Machine-learning estimates, not calculations

With ML-r2SCAN, we obtain for diffusion of C-site Ge via C vacancies in TiC in Fm-3m (rock-salt) a migration barrier of 4.82 eV.

Calculations on I migration by the interstitial mechanism in BeO in P63mc (wurtzite, charge +3) with estimated r2SCAN yield a migration barrier of 2.35 eV.

With ML-predicted r2SCAN, we obtain for Si_i diffusion in Cu2O in Pn-3m (cuprite, charge state 0) a migration barrier of 0.61 eV.

Calculations on C migration by the interstitial mechanism in Al2O3 in C2/m (θ-phase, charge +2) with ML-estimated r2SCAN yield a migration barrier of 1.12 eV.